Machine-learning estimates, not calculations

Task: estimate the ML-predicted HSE06 result for the As–Sb complex (As_Mo–Sb_Mo) in 2H-molybdenum disulphide (P6₃/mmc) (remark: shallow levels aren't counted).
Answer: (-/2-) level's depth below the conduction band minimum 0.73 eV

Q: What does estimated HSE06 give for the Ag–Mg complex (Ag_Zr–Mg_Zr) in monoclinic zirconium dioxide (P2₁/c) (remark: shallow levels aren't counted)?
A: The (4-/5-) level's depth below the conduction band minimum is 2.72 eV.

Task: estimate the estimated HSE06 result for Ga on W's site next to interstitial K in 2H-WSe2 (P63/mmc) (remark: shallow levels aren't counted).
Answer: (-/2-) level's depth below the conduction band minimum 0.73 eV

Task: estimate the estimated HSE06 result for Sb on Si's site next to interstitial vanadium (V, which isn't a vacancy) in diamond cubic Si (Fd-3m) (remark: shallow levels aren't counted).
Answer: (2+/+) level's depth below the conduction band minimum 0.51 eV

Task: estimate the ML-HSE06 result for the vacancy–Fe complex (V_Al–Feᵢ) in α-aluminum oxide (R3̄c) (remark: shallow levels aren't counted).
Answer: (2-/3-) level's depth below the conduction band minimum 1.39 eV

Task: estimate the ML-estimated HSE06 result for the N–Na complex (N_O–Na_In) in bixbyite indium(III) oxide (Ia3̄) (remark: shallow levels aren't counted).
Answer: (2+/+) level's depth below the conduction band minimum 1.21 eV

Q: What does ML-predicted HSE06 give for C on As's site next to Mo on Ga's site in zinc-blende GaAs (F-43m) (remark: shallow levels aren't counted)?
A: The (0/-) level's depth below the conduction band minimum is 0.26 eV.

Task: estimate the ML-HSE06 result for Al on Ge's site next to interstitial Cr in rutile GeO2 (P42/mnm) (remark: shallow levels aren't counted).
Answer: (2+/+) level's depth below the conduction band minimum 1.94 eV

Task: estimate the ML-estimated HSE06 result for C on O's site next to interstitial Fe in alpha-quartz SiO2 (P3221) (remark: shallow levels aren't counted).
Answer: (+/0) level's depth below the conduction band minimum 4.09 eV

Task: estimate the ML-estimated HSE06 result for the In–C complex (In_Zn–Cᵢ) in wurtzite zinc(II) oxide (P6₃mc) (remark: shallow levels aren't counted).
Answer: (3+/2+) level's depth below the conduction band minimum 2.09 eV

Q: What does ML-HSE06 give for the Se–Zr complex (Se_N–Zr_Si) in β-silicon nitride (P6₃/m) (remark: shallow levels aren't counted)?
A: The (2-/3-) level's depth below the conduction band minimum is 0.18 eV.

Task: estimate the ML-HSE06 result for Re on Al's site next to a vacancy of Al in wurtzite AlN (P63mc) (remark: shallow levels aren't counted).
Answer: (+/0) level's depth below the conduction band minimum 3.9 eV